Neural-network predictions for real and hypothetical materials:

crystal, symmetry, system, functional, remark, result
crystalline Hf3TiC4 on amorphous HfO2 with 4.5 O/nm² between them, -, -, ML-r2SCAN meta-GGA, a learned potential made the glass, unrelaxed work of separation 3.67 J/m²
CaFe2P2, I4/mmm, (001) surface plane, ML-r2SCAN meta-GGA, -, work function 1.70 eV
ZnRh2O4 (100) covered by NdSe (100), -, -, ML-r2SCAN+rVV10, this method failed a lab check, work of separation 3.89 J/m²
AcClO14Pb4Se3, Pmc2_1, -, ML-r2SCAN meta-GGA, -, mean lattice thermal conductivity with one isotope of each element at 300 K by the Boltzmann equation in r2SCAN 0.59 W/(m K)